Estimates from a network trained on simulations for materials that may not exist (not calculations).

When amorphous Nb0.8Sn0.2O2.4/GaN is calculated with ML-r2SCAN with hybrid band edges (remark: a learned potential made the glass; this method failed a lab check), the ΔEc (Nb0.8Sn0.2O2.4 relative to GaN) is 0.62 eV. When Cs2Fe2MoOF11 (I4mm) is calculated with ML-r2SCAN+U, the CBM effective mass is 17.5 m₀. When the (112) surface plane of GdTaO4 (gadolinium orthotantalate) (I4_1/a) (from the bulk band edges) is calculated with ML-hybrid DFT (HSE06), the VBM depth below vacuum is 8.57 eV. We ran ML-r2SCAN+rVV10 with HSE06 band edges on a Fm-3m Au(111)/Pmc2_1 AlInN2(010) [wurtzite (10-10)] Schottky contact (remark: this method failed a lab check) and found that its Schottky barrier height for electrons is 1.02 eV. We ran ML-DFT (r2SCAN) on K3GdV2O8 (P2_1/m) and found that its shear modulus G is 23.6 GPa. We ran ML-r2SCAN+rVV10 on GdPuH2I4 (P-6m2) and found that its mh is 11.4 m₀. When Li4In3Si3O12Br (P-43n) is calculated with ML-DFT (r2SCAN), the ΔHf is -2.40 eV atom⁻¹. We ran ML-r2SCAN+rVV10 with HSE06 band edges on ZnF2(110) covered by Re(0001) and found that its Schottky barrier height for electrons is 1.77 eV.